Q: What does ML-r2SCAN give for a neutral As vacancy in SrPd5As3 [Cmcm] (As-rich)?
A: The formation energy is 1.98 eV.

Q: What does ML-r2SCAN give for a neutral Ni vacancy in Y2Ni3 [Immm] (Ni-rich)?
A: The formation energy is 0.96 eV.

Q: What does ML-r2SCAN give for a neutral Sn vacancy in LiSn2P2 [R-3m] (Sn-rich)?
A: The formation energy is 0.85 eV.

Task: estimate the ML-r2SCAN result for a neutral Mn vacancy in tetragonal MnZn2NiS4 [I-42m, tetragonal] (manganese-rich environment).
Answer: formation energy 3.43 eV

Task: estimate the ML-r2SCAN result for a neutral Se vacancy in monoclinic HgIn2Se3 [C2/m, monoclinic] (selenium-rich environment).
Answer: formation energy 1.81 eV

Task: estimate the ML-r2SCAN result for a neutral N vacancy in Na2CaHf2N4 [R-3m] (N-rich).
Answer: formation energy 3.40 eV

Q: What does ML-r2SCAN give for a neutral N vacancy in SrY5Ge2N3 [Cmcm] (N-rich)?
A: The formation energy is 4.03 eV.

Q: What does ML-r2SCAN give for a neutral O vacancy in spinel ZnSc2O4 (oxygen-rich environment)?
A: The formation energy is 5.86 eV.